# Neural-network predictions (not calculations)

Pd$_{2}$RhScSn$_{3}$Y$_{2}$ (#38) by ML-r2SCAN → ω$_{p}$ 3.2 eV
CCo$_{2}$Si$_{2}$Y (#139) by ML-r2SCAN → ω$_{p}$ 3.6 eV
AuGaRhY (#47) by ML-r2SCAN → ω$_{p}$ 5.3 eV
As$_{3}$InPd$_{3}$ (#31) by ML-r2SCAN+rVV10 → ω$_{p}$ 3.9 eV
In$_{3}$Lu$_{9}$O$_{2}$ (#12) by ML-r2SCAN → ω$_{p}$ 2.0 eV
MoTa$_{12}$VW$_{4}$ (#164) by ML-r2SCAN → ω$_{p}$ 4.7 eV
B$_{6}$Fe$_{2}$Tm (#71) by ML-r2SCAN → ω$_{p}$ 2.1 eV
La$_{2}$Pd (#62) by ML-r2SCAN → ω$_{p}$ 2.5 eV